Estimated by a model fitted to DFT

{"compound": "Cmcm YGe(111) on P42/mnm RuO2(101)", "method": "surrogate r2SCAN+rVV10", "interfacial work of separation [J/m²]": 3.03}
{"compound": "SiC(100) (F4̄3m) with a Ta(100) overlayer", "method": "surrogate r2SCAN+rVV10", "remark": "this method failed a lab check: work of separation", "interfacial work of separation [J/m²]": 5.15}
{"compound": "Immm Nb3B4(001) on R-3m RbHoSe2(10-11)", "method": "surrogate r2SCAN+rVV10", "remark": "this method failed a lab check: work of separation", "interfacial work of separation [J/m²]": 1.27}
{"compound": "TeO₃(011̄2) with an AlN(101̄0) overlayer", "method": "surrogate r2SCAN+rVV10", "interfacial work of separation [J/m²]": 2.38}
{"compound": "Bi₄Te₃(101̄4) with a BeF₂(101̄0) overlayer", "method": "surrogate r2SCAN+rVV10", "interfacial work of separation [J/m²]": 0.57}
{"compound": "Rb₂Se(111) with a rhombohedral MoS₂(0001) overlayer", "method": "surrogate r2SCAN+rVV10", "interfacial work of separation [J/m²]": 0.26}
{"compound": "TbTe(100) with a VH₂(111) overlayer", "method": "surrogate r2SCAN+rVV10", "interfacial work of separation [J/m²]": 1.13}
{"compound": "Cr(110) with a ZrTe(101̄0) overlayer", "method": "surrogate r2SCAN+rVV10", "interfacial work of separation [J/m²]": 1.64}
{"compound": "Rh(110) with a Ta₂B(001) overlayer", "method": "surrogate r2SCAN+rVV10", "interfacial work of separation [J/m²]": 5.9}
{"compound": "R-3 Mo3Te4(01-12) on Fm-3m Co(110)", "method": "surrogate r2SCAN+rVV10", "interfacial work of separation [J/m²]": 1.9}
{"compound": "BiOI(001) with a TiO₂(100) (P4₂/mnm) overlayer", "method": "surrogate r2SCAN+rVV10", "interfacial work of separation [J/m²]": 0.17}
{"compound": "Mo₃Ge(100) with a Pt₂B(101̄0) overlayer", "method": "surrogate r2SCAN+rVV10", "interfacial work of separation [J/m²]": 4.27}
{"compound": "BiGaO₃(010) with a monoclinic MoO₂(101̄) overlayer", "method": "surrogate r2SCAN+rVV10", "remark": "this method failed a lab check: work of separation", "interfacial work of separation [J/m²]": 0.59}
{"compound": "MoP(0001) with a Ni₃C(101̄4) overlayer", "method": "surrogate r2SCAN+rVV10", "interfacial work of separation [J/m²]": 4.78}
{"compound": "Ni₃P(101) with a V₂AlC(0001) overlayer", "method": "surrogate r2SCAN+rVV10", "interfacial work of separation [J/m²]": 4.75}
{"compound": "PbSe(111) with an IrO₂(110) overlayer", "method": "surrogate r2SCAN+rVV10", "remark": "this method failed a lab check: work of separation", "interfacial work of separation [J/m²]": 0.97}